AgMg(110) bonded to ZrO2(110) (polar orthorhombic hafnia type)
functional: ML-r²SCAN+rVV10 with HSE06 band edges
barrier height ΦBn: 1.4 eV

potassium ditelluride in P6_3/mmc, No. 194
functional: ML-DFT (r2SCAN)
bulk modulus B: 14 GPa

Ga34.2Si9.1O31.2N25.5 glass
functional: ML-r²SCAN+rVV10
remark: a learned potential made the glass
modulus of elasticity: 136 GPa

(001)-oriented intermetallic La3Co2Ni4 surface in P-1, No. 2
functional: ML-DFT (r2SCAN)
S adsorption energy (r2SCAN): -3.4 eV

Ge28.1Al12.6O27.2N32 glass
functional: ML-r²SCAN with HSE06's shift
remark: a learned potential made the glass; this method failed a lab check
predicted Tauc bandgap Eg: 3.6 eV

Pm-3m LaZn(100) on P42/m La2Pd2O5(110)
functional: ML-r²SCAN+rVV10 with HSE06 band edges
remark: this method failed a lab check
barrier height ΦBn: 0.6 eV

gadolinium yttrium chromium oxide Gd8Y7CrO24 in P-1, No. 2, (111)-oriented surface
functional: ML-DFT (r2SCAN)
ionisation energy: 4.9 eV

BaSm2PtO5 in P4/mbm, Tm on Sm's site, in the growth that favours it most
functional: ML-r²SCAN with HSE06 band edges
remark: further charges may be stable
defect formation energy E^f for a mid-gap Fermi level: 0.4 eV

iron mononitride in P6_3mc, No. 186, substitutional Cu on the Fe site, growth conditions most conducive to defect formation
functional: ML-r²SCAN with HSE06 band edges
remark: further charges may be stable
defect formation energy E^f for a mid-gap Fermi level: 2.4 eV

magnesium tungsten nitride Mg3WN4 in Pmn2_1, No. 31, neutral missing N atom, in the nitrogen-rich limit
functional: ML-DFT (r2SCAN)
E_f: 4.3 eV

AlLiSi3H8 in Cmcm, No. 63
functional: ML-hybrid DFT (HSE06)
ε∞: 3.8

cesium yttrium cadmium selenide CsYCdSe3 in Cmcm, No. 63
functional: ML-r²SCAN+rVV10
remark: without LO-TO splitting
top zone-centre optical mode: 219 cm-1

SrHf0.5Sn0.5O3/BaHf0.5Sn0.5O3 interface, coherently strained to (001)-oriented LaInO3
functional: an ML model of a dielectric-dependent hybrid+SOC
remark: this method failed a lab check
conduction band offset of BaHf0.5Sn0.5O3 with respect to SrHf0.5Sn0.5O3: 0.2 eV

crystalline MoZrC2/amorphous Al2O3, with 2 interfacial O atoms per nm²
functional: ML-DFT (r2SCAN)
remark: a learned potential made the glass
work per unit area to separate the interface without relaxation: 2.9 J m⁻²

Ca10Ac4SbAsPt4 in P4/m
functional: ML-hybrid DFT (HSE06)
predicted bandgap: 0.0 eV

In-Ta-O glass (cation ratio In:Ta = 74:26)
functional: ML-DFT (r2SCAN)
remark: a learned potential made the glass
zero-frequency dielectric constant: 18